| compound | space group | system | method | remark | result |
|---|---|---|---|---|---|
| silver(001) on top of Ti-ended titanium diboride (0001) | - | - | ML-r2SCAN+rVV10 | this method failed a lab check | work of interfacial separation per unit area 3.33 J m-2 |
| C₂₀H₅F₅ | P-1, #2 | - | ML-r2SCAN+rVV10 | - | elastic shear modulus 8.4 GPa |
| VPt₃ contact to aluminum arsenide (110) | - | - | ML-r2SCAN with HSE06 band edges | this method failed a lab check | E_c − E_F at the interface 0.92 eV |
| Y₄Ga₁₁AgTe₂Pd₁₆ | P3m1, #156 | - | ML-r2SCAN | - | predicted bandgap 0.00 eV |
| Ca₄Ir₂Zn | R-3m, #166 | - | ML-r2SCAN | - | heat of formation -0.34 eV atom⁻¹ |
| melt-quenched amorphous Si₀.₂₃N₀.₃₄H₀.₄₃ (ρ = 2.031 g/cm³) | - | - | ML-r2SCAN+rVV10 | a learned potential made the glass | formation energy per atom -0.64 eV atom⁻¹ |
| Ti₄PdAg | P4/mmm, #123 | (101) surface plane | ML-r2SCAN | - | work function Φ 3.57 eV |
| La₃YCr₄O₁₆ | P-1, #2 | - | ML-r2SCAN+U | - | bulk elastic modulus 102 GPa |